ML estimates for materials that may not exist (not first-principles results).

formula & symmetry & case & functional & remark & result \\
\hline
Ca$_{6}$Sc$_{2}$TiPt$_{15}$ & I4/mmm & - & ML-DFT (r2SCAN) & - & bulk modulus K 130 GPa \\
amorphous Ge-Si-Mg-O (cation ratio Ge:Si:Mg = 62:27:11) & - & - & ML-r²SCAN+rVV10 & a learned potential made the glass & elastic modulus (E) 56 GPa \\
Mo(110) on TeO2(101) (paratellurite structure) & - & - & ML-r²SCAN+rVV10 with HSE06 band edges & - & n-type Schottky barrier 1.77 eV \\
K$_{3}$Y$_{2}$Sc$_{2}$Sb$_{3}$Te$_{6}$Se$_{8}$ & C2/m & - & ML-r²SCAN, quasi-harmonic to first order & - & α$_{V}$/3 at room temperature (r2SCAN) 18.7 ppm/°C \\
VCrMnCu & F$\bar{4}$3m & - & ML-DFT (r2SCAN) & - & free-carrier plasma frequency 3.75 eV \\
Si$_{3}$Te$_{2}$S$_{4}$ & Ibam & - & ML-r²SCAN+rVV10 & - & α$_{V}$/3 at room temperature 15.5 ppm/°C \\
Rb2InSb2 & Cmcm & temperature: 300 & ML-r²SCAN+rVV10 & - & average lattice thermal conductivity κ$_{L}$ at room temperature without isotope scattering (Boltzmann transport equation, r2SCAN) 0.36 W/mK \\
film of trigonal ZrS$_{2}$(0001) on cubic ZnTe(110) & - & - & ML-r²SCAN+rVV10 & this method failed a lab check & separation work 0.19 J/m2 \\